ML-HSE06 on a learned potential's paths predicts that calcium vacancy diffusion in Ca3Ti2O7 (calcium titanium oxide) in I4/mmm, No. 139 (ion charge: 2, path: the easiest) has a migration barrier of 1.17 eV. ML-r2SCAN+rVV10 predicts that amorphous sodium tantalum oxide (Na0.94Ta0.06O0.62) (remark: a learned potential made the glass) has an elastic modulus of 37.4 GPa. ML-r2SCAN predicts that a (110)-oriented intermetallic Ti3Re3OsBe2 surface in P4_322, No. 95 has a surface energy per unit area of 2.87 J/m2. an ML model of a learned potential predicts that a-SiScTiON (22.4 at.% Si, 11.9 at.% Sc, 3 at.% Ti, 50.8 at.% O and 11.9 at.% N) has a ρ of 2.92 g/cm^3. ML-HSE06 predicts that amorphous S oxynitride with 23% N (remark: a learned potential made the glass) has an estimated electronic gap counting tail states of 4.17 eV. ML-r2SCAN+rVV10 gives ordered Mg0.75Zn0.25S0.25Se0.75 in P3m1, No. 156 a bulk modulus B of 58 GPa. ML-r2SCAN+rVV10 with HSE06 band edges predicts that the Te(Se) defect in Tl6Se2S in C2/m, No. 12 (at the allowed chemical potentials that minimize its formation energy) (remark: further charges may be stable) has a midgap formation energy of 0.05 eV. ML-r2SCAN gives a (010)-oriented intermetallic NpCo surface in Cmcm, No. 63 a work function Φ of 2.87 eV. ML-r2SCAN gives Na4IrSbO6 in C2/m an electron effective mass of 0.47 m_0. an ML model of a dielectric-dependent hybrid + SOC predicts that Ba0.5Pb0.5TiO3/CaHf0.25Sn0.75O3 on KTaO3(001) (remark: this method failed a lab check) has a CBO (CaHf0.25Sn0.75O3 − Ba0.5Pb0.5TiO3) of 1.44 eV. ML-r2SCAN gives intermetallic Ca3Mg7Zn4 in C2/m, No. 12 an ω_p of 4.61 eV. ML-r2SCAN gives MgTl5Sn2I15 in P-1 an electron effective mass of 0.72 m_0. ML-r2SCAN+rVV10 gives HfSnS4 (hafnium tin sulfide) in C2/m, No. 12 (evaluated at temperature T = 300 K) a κ_L (isotopically pure) of 5.1 W/mK. ML-r2SCAN gives a (221)-oriented intermetallic Fe4Rh3Ir9 surface in Pm-3m, No. 221 a surface energy per unit area of 2.63 J/m2. ML-r2SCAN predicts that the (110) surface of Mn5Sb4 in I4/m has a surface energy per unit area of 0.49 J/m2. ML-HSE06 + SOC gives GaAs0.5P0.5/In0.9375Ga0.0625P on InP(001) (remark: this method failed a lab check) a CBO (In0.9375Ga0.0625P − GaAs0.5P0.5) of -0.14 eV.